Surrogate-model predictions

1. R-3c LaCuO3(11-20) on P21/c Pt5Se4(001): ML-r2SCAN+rVV10 work of separation (WoS) 0.9 J/m^2
2. tetragonal SrGa₄(101)/cubic Na(100): ML-r2SCAN+rVV10 work of separation (WoS) 1.3 J/m^2
3. P-3m1 CaMg2Bi2(0001) on F-43m ZnSe(111)A: ML-r2SCAN+rVV10 work of separation (WoS) 0.8 J/m^2
4. I-4 Ni3P(100) on Fm-3m YSb(100): ML-r2SCAN+rVV10 work of separation (WoS) 2.2 J/m^2
5. hexagonal Pm(0001)/cubic LaMg₂(110): ML-r2SCAN+rVV10 work of separation (WoS) 1.9 J/m^2
6. cubic PbTe(100)/monoclinic Cu₂SiSe₃(010): ML-r2SCAN+rVV10 work of separation (WoS) 0.5 J/m^2
7. Fe(110) deposited on rock salt-structured NbN(110): ML-r2SCAN+rVV10 (remark: this method has passed no lab check, and failed one on pairs that react) interfacial cleavage energy 4 J/m^2
8. tetragonal Ti₅Te₄(110)/cubic HoMg(100): ML-r2SCAN+rVV10 work of separation (WoS) 1.7 J/m^2
9. tetragonal Mo₂B(101)/cubic ZrMo₂(110): ML-r2SCAN+rVV10 work of separation (WoS) 6 J/m^2
10. orthorhombic MgSiN₂(100)/rhombohedral Y₆WO₁₂(011̄2): ML-r2SCAN+rVV10 work of separation (WoS) 2 J/m^2
11. Pm-3m Ti3AlC(111) on Pnma SrZnO2(001): ML-r2SCAN+rVV10 (remark: this method failed a lab check: work of separation) work of separation (WoS) 3.1 J/m^2
12. orthorhombic FeB(001)/cubic Al(111): ML-r2SCAN+rVV10 work of separation (WoS) 2.8 J/m^2
13. orthorhombic SiS₂(100)/cubic Na₂Se(111): ML-r2SCAN+rVV10 work of separation (WoS) 0.1 J/m^2
14. Sn(100) deposited on GeO₂(110) (rutile type): ML-r2SCAN+rVV10 (remark: this method failed a lab check: a work of adhesion's change between two substrates) interfacial cleavage energy 0.7 J/m^2
15. P63/mmc MoTe2(0001) on Pa-3 PtAs2(110): ML-r2SCAN+rVV10 work of separation (WoS) 0.4 J/m^2
16. rhombohedral RbTmO₂(101̄1)/trigonal SrMg₂Sb₂(0001): ML-r2SCAN+rVV10 work of separation (WoS) 0.6 J/m^2
17. Cu(001) deposited on Fe2P-structured Pd₂Si(101̄1): ML-r2SCAN+rVV10 (remark: this method has passed no lab check, and failed one on pairs that react) interfacial cleavage energy 2.7 J/m^2
18. tetragonal MoO₂(101)/hexagonal Pd₂Si(112̄1): ML-r2SCAN+rVV10 work of separation (WoS) 2.1 J/m^2
19. TiSi₂(111) (Fddd)/orthorhombic Pt₃Ge₂(001): ML-r2SCAN+rVV10 work of separation (WoS) 2.3 J/m^2
20. tetragonal Mo₂B(001)/cubic LaMg(110): ML-r2SCAN+rVV10 work of separation (WoS) 3 J/m^2
21. hexagonal CdS(101̄0)/orthorhombic Cs₂Se₃(110): ML-r2SCAN+rVV10 work of separation (WoS) 0.5 J/m^2
22. cubic NiAl(110)/trigonal Co₂AlSi₂(0001): ML-r2SCAN+rVV10 work of separation (WoS) 2.7 J/m^2
23. orthorhombic PtSi(011)/cubic Ni(111): ML-r2SCAN+rVV10 work of separation (WoS) 3.5 J/m^2
24. Pnnm FeAs2(001) on F-43m ZnS(110): ML-r2SCAN+rVV10 work of separation (WoS) 1 J/m^2